Estimates from a network trained on simulations for materials that may not exist.

compound & symmetry & case & functional & remark & result \\
\hline
SrBi$_{2}$Sb$_{2}$O$_{9}$ & Cmc2$_{1}$, #36 & - & ML-r2SCAN+rVV10 & - & bulk modulus K 102 GPa \\
Sr9Sm2Rh2S13O6 & P212121 & Sr migration by the vacancy mechanism, charge: 2, path: the easiest & ML-r2SCAN on a learned potential's paths & - & migration barrier E$_{m}$ 1.1 eV \\
SrPb & I4/mmm, #139 & - & ML-r2SCAN & - & bulk modulus K 32 GPa \\
Rb$_{3}$In$_{8}$AgSb$_{4}$S$_{8}$ & I$\bar{4}$m2, #119 & - & ML-r2SCAN+rVV10 & - & average lattice thermal conductivity κ$_{L}$ at 300 K without isotope scattering (Boltzmann transport equation, r2SCAN) 0.8 W/(m K) \\
Zr$_{20}$ZnCo$_{3}$BN$_{13}$ & Cmcm, #63 & - & ML-PBEsol & - & resistivity ρ at 300 K 75 micro-ohm cm \\
Ni alloyed with Au (T = 650 K) & - & - & ML-r2SCAN & - & Gibbs free energy of grain boundary segregation -0.6 eV \\
Zr$_{5}$In$_{2}$Te$_{2}$ & Cmce, #64 & zirconium vacancy migration, path: the easiest & ML-r2SCAN on a learned potential's paths & - & migration barrier E$_{m}$ 1.6 eV \\
Ag$_{2}$MgSnSeS$_{3}$ & Cm, #8 & - & ML-GW (G₀W₀@HSE06) & - & estimated energy band gap 1.9 eV \\
Cs$_{2}$Hf(BrO$_{3}$)$_{6}$ & R$\bar{3}$, #148 & - & ML-r2SCAN & without LO-TO splitting & highest optical phonon frequency at Γ 894 1/cm \\
amorphous In70Pd17W13 oxide & - & - & ML-r2SCAN & a learned potential made the glass & ε$_{s}$ 17 \\
Ba$_{3}$InBi & C2/m, #12 & (401) facet & ML-r2SCAN+rVV10 & - & specific surface energy 0.5 J/m2 \\
Ca$_{2}$Hf$_{7}$O$_{16}$ & R$\bar{3}$, #148 & niobium on the hafnium site & ML-DD-RSH-CAM & further charges may be stable & charge-state transition level (0/+) referenced to the VBM 4.6 eV \\
β-Al0.25In0.5Ga1.25O3/β-In0.25Ga1.75O3 on β-Al0.25In0.25Ga1.5O3(010) & - & - & an ML model of a dielectric-dependent hybrid+SOC & this method failed a lab check & conduction band discontinuity ΔE$_{c}$ (positive if higher in the second layer) 0.0 eV \\
a-HfO$_{2}$–InSb interface & - & - & ML-r2SCAN with hybrid band edges & a learned potential made the glass; this method failed a lab check & conduction-band offset ΔE$_{c}$ (barrier for electrons) 3.2 eV \\
amorphous Se82Mg18 oxide & - & - & ML-r2SCAN & a learned potential made the glass & formation energy E$_{f}$ -1.7 eV/atom \\
Hf4GeC2 & P63/mmc & (0001) surface & ML-r2SCAN & - & electron work function 4.8 eV \\
Al & P6$_{3}$/mmc, #194 & single manganese impurity atom & ML-r2SCAN & - & solution energy E$_{sol}$ (elemental solute reference) -0.5 eV \\
RbPI3 & P21/c & (001) surface & ML-r2SCAN+rVV10 & - & VBM depth below vacuum 5.7 eV \\
LuBiSb$_{2}$Se$_{6}$S$_{2}$ & C2, #5 & - & ML-r2SCAN & - & r2SCAN high-frequency relative permittivity 10 \\
C$_{7}$H$_{9}$CuIN & C2/c, #15 & (241) facet, from the bulk band edges & ML-HSE06 & - & VBM depth below vacuum 5.3 eV \\
ZnInAsS & R3m & temperature: 300 & ML-r2SCAN & - & average lattice thermal conductivity κ$_{L}$ at 300 K without isotope scattering (Boltzmann transport equation, r2SCAN) 9 W/(m K) \\
La$_{0.5}$Y$_{0.5}$Al$_{0.5}$Sc$_{0.5}$O$_{3}$–YGaO$_{3}$ heterointerface, (001) orientation, at the in-plane lattice constant of SrSnO$_{3}$ & - & - & an ML model of a dielectric-dependent hybrid+SOC & this method failed a lab check & valence band discontinuity ΔE$_{v}$ (positive if higher in the first layer) 0.0 eV \\
Os (10$\bar{1}$0)/ML PtS$_{2}$ & - & - & ML-r2SCAN+rVV10 & - & unrelaxed interfacial cleavage energy 3.0 J/m2 \\
HgMn2Se2S & Cmc21 & (310) surface & ML-r2SCAN+rVV10 & - & specific surface energy 0.5 J/m2 \\